Machine-learning estimates, not calculations

| Compound | Space group | Case | Functional | Result |
|---|---|---|---|---|
| zinc-blende gallium phosphide | F-43m | vacancy-assisted diffusion of substitutional N on P sites, charge state -1 | estimated HSE06 | migration barrier 2.63 eV |
| zinc-blende GaAs | F-43m | Be on Ga's site next to Mo on Ga's site | ML-estimated HSE06 | pair binding energy (energy cost of separating the pair) for neutral defects 1.07 eV |